# Machine-learning estimates

orthorhombic SrSmSbS4 (101) surface in Pnma
functional: ML-r2SCAN+rVV10
remark: 4f levels left out
ionization potential: 5.2 eV

orthorhombic SrCu2Se2 (012) surface in Fddd
functional: ML-r2SCAN
ionization potential: 4.1 eV

triclinic Ca3Si2Ge3O13 (100) surface in P-1
functional: ML-r2SCAN
ionization potential: 7.1 eV

cubic CoGe3O4 (111) surface in Fm-3m
functional: ML-r2SCAN
ionization potential: 4.9 eV

rhombohedral CdSnF6 (11-20) surface in R-3
functional: ML-r2SCAN+rVV10
ionization potential: 10.0 eV

orthorhombic Fr2SnAs2 (001) surface in Ibam
functional: ML-r2SCAN
ionization potential: 2.6 eV

trigonal ThSe2 (thorium diselenide) in P-3m1, (11-20) face
functional: ML-r2SCAN+rVV10
ionization potential: 5.6 eV

orthorhombic NiSO4 (nickel sulfate) in Cmcm, (001) face
functional: ML-r2SCAN+rVV10
ionization potential: 6.7 eV

orthorhombic AgNpO2F2 (010) surface in Cmmm
functional: ML-r2SCAN
ionization potential: 6.0 eV

monoclinic YAgSnS3 (010) surface in C2/m
functional: ML-r2SCAN
ionization potential: 5.0 eV

monoclinic SnSi31O64 (31-2) surface in C2
functional: ML-r2SCAN
ionization potential: 7.1 eV

orthorhombic CH5BN2S (201) surface in Pnma
functional: ML-r2SCAN+rVV10
ionization potential: 5.5 eV

RaGeO3 in C222, (021) surface
functional: ML-r2SCAN+rVV10
ionization potential: 5.0 eV

trigonal NaTlF4 (01-11) surface in P3
functional: ML-r2SCAN+rVV10
ionization potential: 8.9 eV

orthorhombic ordered Cd0.5Zn0.5S (012) surface in Pmc2_1
functional: ML-r2SCAN+rVV10
ionization potential: 6.3 eV

tetragonal SnF4 (tin(IV) fluoride) in I4/mmm, (001) face
functional: ML-r2SCAN+rVV10
ionization potential: 10.3 eV

InSbS3 in Pnma, (010) surface
functional: ML-r2SCAN
ionization potential: 6.2 eV

rhombohedral ZnInAsS (01-12) surface in R3m
functional: ML-r2SCAN
ionization potential: 5.2 eV

orthorhombic GeB2O4 (100) surface in Ama2
functional: ML-r2SCAN+rVV10
ionization potential: 6.8 eV

tetragonal Rb2V3O8 (100) surface in P4bm
functional: ML-r2SCAN+rVV10
ionization potential: 4.7 eV

orthorhombic CaPbAl4O8 (110) surface in Imm2
functional: ML-r2SCAN
ionization potential: 5.9 eV

rhombohedral BiSiS3 (0001) surface in R-3
functional: ML-r2SCAN+rVV10
ionization potential: 6.0 eV

monoclinic KLiAcAlS4 (100) surface in C2/c
functional: ML-r2SCAN
ionization potential: 5.0 eV

tetragonal Cs2RbRe3Mo3O21 (101) surface in I-42m
functional: ML-r2SCAN+U+rVV10
ionization potential: 7.3 eV

monoclinic ZnC2O4 (zinc oxalate) in P2_1/c, (100) face
functional: ML-r2SCAN
ionization potential: 7.7 eV

LiCa2IBr2ClF in P21/m, (100) surface
functional: ML-r2SCAN+rVV10
ionization potential: 6.9 eV

La2CuTaO6 in P21/c, (010) surface
functional: ML-r2SCAN
ionization potential: 4.4 eV

monoclinic CrVS2(SH)2 (10-1) surface in P2_1/c
functional: ML-r2SCAN+rVV10
ionization potential: 5.3 eV

SbO(BF4) in P21, (001) surface
functional: ML-r2SCAN+rVV10
ionization potential: 8.2 eV

trigonal CeAl4C4 (01-11) surface in P-3m1
functional: ML-r2SCAN
ionization potential: 3.7 eV

tetragonal Ba3BN3 (110) surface in P4/mmm
functional: ML-r2SCAN+rVV10
ionization potential: 2.1 eV

monoclinic ZnIn2GeP4 (010) surface in Pc
functional: ML-r2SCAN+rVV10
ionization potential: 5.4 eV